Calculated results with some random noise added

monoclinic HfO2, F_i interstitial beside zirconium in place of one hafnium atom / approximate HSE06 (remark: Zr_Hf–F_i can rearrange into a lower defect; F_i can rearrange into a lower defect) / energy gain upon Zr_Hf(0) + F_i(-1) → Zr_Hf–F_i(-1) 0.03 eV